Task: estimate the ML-r2SCAN shifted to the HSE06 gap result for Na3RhF6 (space group R-3c, rhombohedral).
Answer: no(589 nm) 1.49

Q: What does ML-r2SCAN+rVV10 shifted to the HSE06 gap give for Ag2TeAs2S6 (space group P3m1, trigonal)?
A: The no(589 nm) is 4.74.

Q: What does ML-r2SCAN+U+rVV10 shifted to the HSE06 gap give for Mn2OCl6 (space group P-31m, trigonal)?
A: The no(589 nm) is 2.78.

Task: estimate the ML-r2SCAN+rVV10 shifted to the HSE06 gap result for Rb2PtAs2Se6 (space group P-3, trigonal).
Answer: no(589 nm) 4.07

Task: estimate the ML-r2SCAN shifted to the HSE06 gap result for ScTiRuO6 (space group P312, trigonal).
Answer: no(589 nm) 2.83

Q: What does ML-r2SCAN+U shifted to the HSE06 gap give for IrCrO3 (space group R-3c)?
A: The no(589 nm) is 2.94.

Task: estimate the ML-r2SCAN shifted to the HSE06 gap result for PbRu2O6 (space group P-31m, trigonal).
Answer: no(589 nm) 3.43

Q: What does ML-r2SCAN shifted to the HSE06 gap give for barium selenate (space group I41/a, tetragonal)?
A: The no(589 nm) is 1.75.

Q: What does ML-r2SCAN+rVV10 shifted to the HSE06 gap give for Np(KH4)4 (space group P42/nmc, tetragonal)?
A: The no(589 nm) is 1.72.

Task: estimate the ML-r2SCAN shifted to the HSE06 gap result for Cs2KZrOF5 (space group I4mm, tetragonal).
Answer: no(589 nm) 1.54

Q: What does ML-r2SCAN shifted to the HSE06 gap give for Na2TiTe3O12 (space group R-3m, rhombohedral)?
A: The no(589 nm) is 1.92.

Q: What does ML-r2SCAN+U shifted to the HSE06 gap give for KBa2Co2F11 (space group I-4m2, tetragonal)?
A: The no(589 nm) is 1.53.